Formula, Symmetry, Theory, Absorption of a small sphere in water (700 to 1350 nm) [μm²/μm³]
CuRh2Ir5, #139, ML-r²SCAN, 1.59
MgCaFeIr, Amm2, ML-r²SCAN, 5.09
BaLa4Mn5, P4/mmm, ML-r²SCAN, 5.23
Al4AgLaGe2, #166, ML-r²SCAN, 4.95
Ni2ScGe, #225, ML-r²SCAN, 6.24
Al7InK2, #115, ML-r²SCAN, 4.20
CuCa2Si, #160, ML-r²SCAN+rVV10, 9.4
W2Pd18TaY3, #81, ML-r²SCAN, 2.97
Zr6MoAl5, Cmmm, ML-r²SCAN, 3.77
Ga3CuCa3, #12, ML-r²SCAN, 6.25
Zr3YP2, #12, ML-r²SCAN, 5.84
Ga2Mg4Ca2SiTe, #14, ML-r²SCAN, 5.62
Al4Cr2Zr, #139, ML-r²SCAN, 4.02
CoCu5Sb3, #193, ML-r²SCAN, 3.55
LaPdSi2, R-3m, ML-r²SCAN, 6.81
Y6BiAs2Se3, C2/m, ML-r²SCAN+rVV10, 20.4
Zn2PtNi, #123, ML-r²SCAN, 5.27
Ga2Sc2Te, #166, ML-r²SCAN, 4.50
Cu8GePdRh3, R3m, ML-r²SCAN, 4.28
Y4SiAs, #124, ML-r²SCAN, 6.54
Na4Mg4Pb3, I4/mmm, ML-r²SCAN, 2.25
Rh2AlSc6, #189, ML-r²SCAN, 5.53
V5ZrIn4, P4/mmm, ML-r²SCAN, 4.16
Ga3Pt12Cr, #123, ML-r²SCAN, 3.76